ML estimates for real and hypothetical materials.

Q: What does ML-r2SCAN meta-GGA give for melt-quenched amorphous SnO2-Al2O3-ZnO-Ga2O3 (molar ratio 53.6:15.5:27.4:3.6) (remark: a learned potential made the glass)?
A: The low-frequency dielectric constant is 12.9.

Task: estimate the ML-r2SCAN+rVV10 with HSE06 band edges result for Ir(100)/ML GeS (remark: this method failed a lab check).
Answer: n-type Schottky barrier height 0.86 eV

Task: estimate the ML-r2SCAN+U result for a neutral Mn vacancy in Ag5Mn5O13 (P4/m) (Mn-rich).
Answer: defect formation enthalpy ΔH_f 8.02 eV

Q: What does ML-r2SCAN+rVV10 give for bilayer RhSe (remark: this method failed a lab check)?
A: The separation energy per unit area is 0.541 J m⁻².

Task: estimate the ML-r2SCAN+rVV10 result for melt-quenched amorphous Ta2O5-ZrO2-HfO2 (molar ratio 26.6:39.2:34.2) (remark: a learned potential made the glass).
Answer: density 7.58 g/cm3

Q: What does ML-r2SCAN meta-GGA give for Ba in the Rh matrix (T = 650 K)?
A: The GB segregation free energy is -2.16 eV.

Q: What does ML-r2SCAN+rVV10 give for monoclinic InNi2Sb3 (Pm)?
A: The α_V/3 at 300 K is 12.5 ppm/°C.

Q: What does ML-r2SCAN meta-GGA give for triclinic CaB2H4C9 (P-1)?
A: The direction-averaged phonon thermal conductivity of the isotopically pure crystal at 300 K from the Boltzmann transport equation with r2SCAN is 24.7 W/m-K.

Q: What does ML-r2SCAN with HSE06 band edges give for Hf-site Fe (Fe_{Hf}) in o-HfO2 (Pca2_1) (growth conditions giving the lowest defect formation energy) (remark: further charges may be stable)?
A: The midgap formation energy is 0.41 eV.

Q: What does ML-r2SCAN meta-GGA give for trigonal In2Pt3Mn (P-3m1)?
A: The shear modulus is 26.6 GPa.

Q: What does ML-r2SCAN+rVV10 with HSE06 band edges give for Tl(0001)/ML MoSe2 (remark: this method failed a lab check)?
A: The n-type Schottky barrier height is 0.36 eV.

Task: estimate the ML-r2SCAN meta-GGA result for a crystalline Rh3Nb/amorphous HfO2 gate stack (remark: a learned potential made the glass).
Answer: unrelaxed W_ad 2.75 J m⁻²

Q: What does ML-r2SCAN+rVV10 with HSE06 band edges give for a TiB(101)/LiCl(100) Schottky contact (remark: this method failed a lab check)?
A: The n-type Schottky barrier height is 2.68 eV.

Q: What does ML-HSE06 with spin–orbit coupling give for the junction between AlxIn1−xN (x = 0.6875) and InxAl1−xN (x = 0.0625) grown on In0.0625Ga0.9375N(0001) (remark: this method failed a lab check)?
A: The valence band offset (Al0.6875In0.3125N relative to In0.0625Al0.9375N) is 0.40 eV.

Task: estimate the ML model of a learned potential result for amorphous Al55As27Sr18 oxide.
Answer: density 3.44 g/cm3

Q: What does ML-r2SCAN+rVV10 give for the (01-12) surface of YAlN2 (P3121)?
A: The E_vac − E_VBM is 4.41 eV.